monolayer SnS on As(01-12); ML-r²SCAN+rVV10; unrelaxed work of separation 0.41 J/m²